crystalline IrC on amorphous Al2O3
functional: ML-DFT-r2SCAN
remark: a learned potential made the glass
unrelaxed work of separation: 1.48 J/m²

Be3Pt gate electrode on a-Al2O3
functional: ML-DFT-r2SCAN
remark: a learned potential made the glass
unrelaxed work of separation: 2.92 J/m²

AgMo gate electrode on a-ZrO2
functional: ML-DFT-r2SCAN
remark: a learned potential made the glass
unrelaxed work of separation: 0.86 J/m²

Nb3V gate electrode on a-HfO2, with 2 interfacial O atoms per nm²
functional: ML-DFT-r2SCAN
remark: a learned potential made the glass
unrelaxed work of separation: 3.20 J/m²

Al3Ta gate electrode on a-SiO2
functional: ML-DFT-r2SCAN
remark: a learned potential made the glass
unrelaxed work of separation: 0.75 J/m²

crystalline Ti3MoN4 gate electrode on a-HfO2
functional: ML-DFT-r2SCAN
remark: a learned potential made the glass
unrelaxed work of separation: 1.86 J/m²

MoNi gate electrode on a-ZrO2
functional: ML-DFT-r2SCAN
remark: a learned potential made the glass
unrelaxed work of separation: 2.48 J/m²

largely disordered Sc3Ni gate electrode on a-HfO2, with 2 interfacial O atoms per nm²
functional: ML-DFT-r2SCAN
remark: a learned potential made the glass
unrelaxed work of separation: 4.31 J/m²

CoIn on amorphous SiO2
functional: ML-DFT-r2SCAN
remark: a learned potential made the glass
unrelaxed work of separation: 0.04 J/m²

crystalline NbWC2 gate electrode on a-HfO2
functional: ML-DFT-r2SCAN
remark: a learned potential made the glass
unrelaxed work of separation: 1.55 J/m²

PdW gate electrode on a-HfSiO4
functional: ML-DFT-r2SCAN
remark: a learned potential made the glass
unrelaxed work of separation: 0.79 J/m²

CaTc on amorphous Al2O3
functional: ML-DFT-r2SCAN
remark: a learned potential made the glass
unrelaxed work of separation: 2.38 J/m²